Machine-learning estimates, not calculations

Crystal; Case; Functional; Long-range migration barrier [eV]
HfO2; Fe_Hf–V_Hf complex in the 0 charge state, monoclinic; ML-predicted HSE06; 3.04